Rough figures, taken from calculations and perturbed at random.

The table lists the approximate DFT (r2SCAN) migration barrier (in all three dimensions) for Mo migration by the interstitial mechanism in In2O3 (Ia-3, bixbyite, charge +3, unpaired electrons: 3) (remark: At the lowest form or the saddle a carrier is only weakly bound, and spreads over much of the supercell) as about 2.00 eV.
For La migration by the interstitial mechanism in WSe2 (P63/mmc, bulk 2H, charge +3) (remark: r2SCAN's barrier changed by -0.38 eV from the smaller supercell to the larger, so it may not be converged in the cell's size), the migration barrier (within the (0 0 1) plane) expected from approximate DFT (r2SCAN) is about 1.45 eV.
The migration barrier (in all three dimensions) that approximate DFT (r2SCAN) assigns to Zr_i diffusion in ordered zinc-blende Si0.5Ge0.5 (F-43m, q=+1, unpaired electrons: 3) (remark: If the spin changes on the way, to 1 unpaired electrons, the barrier in r2SCAN could be as low as 1.99 eV; If the spin changes on the way, to 1 unpaired electrons, the barrier in HSE06 could be as low as 2.05 eV) is 2.2 eV.
For a system consisting of diffusion of oxygen-site nitrogen via oxygen vacancies in tetragonal strontium titanate (I4/mcm, q=+1) (remark: The test that the top is a first-order saddle didn't settle), the approximate hybrid DFT (HSE06) migration barrier (in all three dimensions) is 1.40 eV.
The approximate DFT (r2SCAN) value of the migration barrier (in all three dimensions) for Mg_i diffusion in zinc-blende ZnS (F-43m, q=+2) is about 1.32 eV.
Within the approximate DFT (r2SCAN) approximation, the migration barrier (along [0 0 1]) for Sn_i diffusion in polar orthorhombic hafnium oxide (Pca2_1, q=+4) (remark: r2SCAN's barrier changed by +0.41 eV from the smaller supercell to the larger, so it may not be converged in the cell's size) takes the value about 2.72 eV.
The migration barrier (in all three dimensions) obtained with approximate DFT (r2SCAN) for Al_i diffusion in cuprite cuprous oxide (Pn-3m, q=+1) (remark: The r2SCAN search in the smaller supercell gave a path whose top lies 0.6 eV above this path's highest saddle in that same cell; r2SCAN's barrier changed by +0.35 eV from the smaller supercell to the larger, so it may not be converged in the cell's size; In r2SCAN a form with the displaced host atom further from the guest, or the host further rearranged, lies up to 0.2 eV below the lowest compact form) is 0.35 eV.
Approximate hybrid DFT (HSE06) | Ar_i diffusion in zinc-blende gallium arsenide (F-43m, q=0) | migration barrier (in all three dimensions) | about 1.3 eV
In the approximate hybrid DFT (HSE06) description of Pt_i diffusion in zinc-blende ZnSe (F-43m, q=0), the migration barrier (in all three dimensions) is about 0.06 eV.
As for Be_i diffusion in anatase titanium dioxide (I4_1/amd, q=+2), the migration barrier (in all three dimensions) with approximate DFT (r2SCAN) comes out at about 1.23 eV.
System: P_i diffusion in 4H-silicon carbide (P6_3mc, q=+3); functional: approximate DFT (r2SCAN); migration barrier (within the (0 0 1) plane): about 1.73 eV.
Evaluating the migration barrier (in all three dimensions) for Al_i diffusion in zinc-blende boron nitride (F-43m, q=+1) (remark: At the highest saddle the closed shell isn't the lowest electronic state) with approximate hybrid DFT (HSE06) gives 4.21 eV.
For the migration barrier (along [0 0 1]) for Ar migration by the interstitial mechanism in HfZrO4 (Pc, ordered ferroelectric, charge 0) (remark: r2SCAN's barrier changed by -0.35 eV from the smaller supercell to the larger, so it may not be converged in the cell's size), the approximate DFT (r2SCAN) value is 1.7 eV.
Estimated migration barrier (in all three dimensions) for S_i diffusion in rhombohedral lanthanum aluminate (R-3c, q=-2) (approximate DFT (r2SCAN)): about 2.04 eV.
Question: For Br migration by the interstitial mechanism in HfSiO4 (I41/amd, zircon-type, charge +1), what is the migration barrier (along [0 0 1]) in approximate hybrid DFT (HSE06)? Answer: about 0.35 eV.
In this work, the migration barrier (along [0 0 1]) for diffusion of oxygen-site carbon via oxygen vacancies in polar orthorhombic hafnium oxide (Pca2_1, q=0) at the approximate DFT (r2SCAN) level is 1.28 eV.
